According to ML-r2SCAN and r2SCAN+rVV10, SrCl2 (Pnma) has a highest polar longitudinal frequency of 249 cm-1.
According to ML-r2SCAN, CdV2O6 (C2/m) has a highest polar longitudinal frequency of 987 cm-1.
At the ML-r2SCAN+rVV10 and r2SCAN level, GaInSb2 (I-42d) shows a highest polar longitudinal frequency of 216 cm-1.
According to ML-r2SCAN, Ca2ScInS5 (Cmc21) has a highest polar longitudinal frequency of 404 cm-1.